Estimated by a model fitted to DFT

When B on Si's site next to Sn on C's site in 4H-SiC (P63mc) is calculated with surrogate HSE06 hybrid DFT, the complex binding energy for (B_{Si}-Sn_{C})^{0} from B_{Si}^{1-} + Sn_{C}^{1+} (positive = bound) is 2.24 eV. When the complex formed by Fe at an interstitial site and Li at the Hf position in ferroelectric orthorhombic HfO2 is calculated with ML-HSE06 hybrid DFT, the complex binding energy for neutral defects (positive = bound) is 7.06 eV. When the complex formed by Zn at the Sr position and Lu at the Sr position in antiferrodistortive SrTiO3 is calculated with estimated HSE06 hybrid DFT, the complex binding energy for (Lu_{Sr}-Zn_{Sr})^{2+} from Lu_{Sr}^{1+} + Zn_{Sr}^{1+} (positive = bound) is -0.06 eV. We ran surrogate HSE06 hybrid DFT on the complex formed by Cr at an interstitial site and C at the N position in c-BN and found that its complex binding energy for neutral defects (positive = bound) is 4.97 eV. When the complex formed by N at an interstitial site and B at the Si position in zinc-blende Si0.5Ge0.5 (F-43m) (long-range-ordered alloy) is calculated with ML-HSE06 hybrid DFT (remark: shallow levels aren't counted), the ε(0/1−) − E_v is 0.67 eV. When the complex formed by B at the Al position and As at the N position in AlN is calculated with estimated HSE06 hybrid DFT (remark: shallow levels aren't counted), the ε(4+/3+) − E_v is 0.28 eV. When Se on F's site next to interstitial Ni in CaF2 (Fm-3m) is calculated with ML-estimated HSE06 hybrid DFT, the complex binding energy for E_F = E_v + E_g/2 (positive = bound) is 1.36 eV. When the complex formed by Sr at the Ge position and Ag at the Ge position in tetragonal GeO2 is calculated with surrogate HSE06 hybrid DFT, the complex binding energy for (Ag_{Ge}-Sr_{Ge})^{2-} from Ag_{Ge}^{1-} + Sr_{Ge}^{1-} (positive = bound) is 0.87 eV. We ran surrogate HSE06 hybrid DFT on the complex formed by In at the Zr position and Ca at the Zr position in monoclinic ZrO2 and found that its complex binding energy for (Ca_{Zr}-In_{Zr})^{3-} from Ca_{Zr}^{2-} + In_{Zr}^{1-} (positive = bound) is -0.27 eV. We ran ML-HSE06 hybrid DFT on Ag on B's site next to N on As's site in cubic BAs (F-43m) (remark: shallow levels aren't counted) and found that its ε(0/1−) − E_v is 0.65 eV. We ran ML-predicted HSE06 hybrid DFT on B on Ge's site next to interstitial C in diamond-cubic Ge (Fd-3m) and found that its complex binding energy for E_F = E_v + E_g/2 (positive = bound) is 1.1 eV. When Y on Ga's site next to Y on Ga's site in wurtzite GaN (P63mc) is calculated with ML-HSE06 hybrid DFT, the complex binding energy for neutral defects (positive = bound) is -0.11 eV. We ran surrogate HSE06 hybrid DFT on the complex formed by Be at an interstitial site and Ti at the Zn position in ZnO and found that its complex binding energy for (Ti_{Zn}-Be_{i})^{4+} from Ti_{Zn}^{2+} + Be_{i}^{2+} (positive = bound) is -1.76 eV. We ran ML-predicted HSE06 hybrid DFT on the complex formed by Sn at a substitutional site and Au at a substitutional site in Si and found that its complex binding energy for (Au_{Si}-Sn_{Si})^{1-} from Au_{Si}^{1-} + Sn_{Si}^{0} (positive = bound) is 0.23 eV. We ran ML-r2SCAN meta-GGA on interstitial W (W_{i}) diffusion in garnet Y3Al5O12 (q = +2) and found that its migration barrier is 1.32 eV. When vacancy-mediated N diffusion on the Cu sublattice in Cu is calculated with ML-predicted r2SCAN meta-GGA, the migration barrier is 1.01 eV. When Mn migration by the interstitial mechanism in GaSb (F-43m) (zinc-blende, charge +2) is calculated with ML-predicted r2SCAN meta-GGA, the migration barrier is 0.63 eV. When the complex formed by As at the Hf position and Al at the Zr position in ordered Hf0.5Zr0.5O2 (Pc) (long-range-ordered alloy) is calculated with ML-predicted HSE06 hybrid DFT (remark: shallow levels aren't counted), the ε(2+/1+) − E_v is 0.53 eV. We ran ML-predicted r2SCAN meta-GGA on interstitial Ti (Ti_{i}) diffusion in zircon-type ZrSiO4 (q = +1) and found that its migration barrier is 0.64 eV. We ran surrogate HSE06 hybrid DFT on the complex formed by Fe at an interstitial site and Zr at the Be position in wurtzite BeO (P63mc) (remark: shallow levels aren't counted) and found that its ε(5+/4+) − E_v is 0.81 eV. When the complex formed by vanadium at an interstitial site and B at the In position in InP is calculated with estimated HSE06 hybrid DFT, the complex binding energy for p-type limit, E_F = E_v (positive = bound) is 0.6 eV. We ran ML-r2SCAN meta-GGA on interstitial Co (Co_{i}) diffusion in orthorhombic Si2N2O (q = -1) and found that its migration barrier is 0.59 eV. When the complex formed by Mn at an interstitial site and Ta at the Ga position in beta-Ga2O3 is calculated with ML-estimated HSE06 hybrid DFT, the complex binding energy for (Ta_{Ga}-Mn_{i})^{1+} from Ta_{Ga}^{1+} + Mn_{i}^{0} (positive = bound) is 0.36 eV. We ran ML-estimated HSE06 hybrid DFT on interstitial Ge (Ge_{i}) diffusion in ZnSe (q = +2) and found that its migration barrier is 0.81 eV. We ran ML-r2SCAN meta-GGA on interstitial Ta (Ta_{i}) diffusion in GaP (q = +3) and found that its migration barrier is 1.87 eV. We ran estimated r2SCAN meta-GGA on Ru migration by the interstitial mechanism in MoS2 (P63/mmc) (bulk 2H, charge +2) and found that its migration barrier is 1.3 eV. When Na on In's site next to interstitial Co in bixbyite In2O3 (Ia-3) is calculated with ML-HSE06 hybrid DFT, the complex binding energy for n-type limit, E_F = E_c (positive = bound) is 1.71 eV. When Ag on Si's site next to interstitial K in α-quartz SiO2 (P3221) is calculated with ML-HSE06 hybrid DFT (remark: shallow levels aren't counted), the ε(1−/2−) − E_v is 4.02 eV. When Nb on Ti's site next to Sc on Ti's site in anatase TiO2 (I41/amd) is calculated with surrogate HSE06 hybrid DFT, the complex binding energy for (Nb_{Ti}-Sc_{Ti})^{1+} from Nb_{Ti}^{1+} + Sc_{Ti}^{0} (positive = bound) is 0.02 eV. When Mn on Al's site next to interstitial Cu in α-Al2O3 (R-3c) is calculated with ML-HSE06 hybrid DFT, the complex binding energy for (Mn_{Al}-Cu_{i})^{2+} from Mn_{Al}^{0} + Cu_{i}^{2+} (positive = bound) is 0.58 eV. We ran estimated HSE06 hybrid DFT on interstitial Sn (Sn_{i}) diffusion in zinc-blende ZnS (q = +4) and found that its migration barrier is 1.85 eV. When interstitial Te (Te_{i}) diffusion in AlAs (q = 0) is calculated with ML-HSE06 hybrid DFT, the migration barrier is 1.15 eV.